Surrogate-model predictions

We ran ML-predicted r2SCAN+rVV10 on a CdAs₂O₆ (101̄0)/Pd₃P₂S₈ (0001) stack and found that its interfacial work of separation is 0.1 J/m2. When Pm-3m HoTl(111) on F-43m GaN(110) is calculated with ML-predicted r2SCAN+rVV10 (remark: this method failed a lab check: work of separation), the interfacial work of separation is 2.3 J/m2.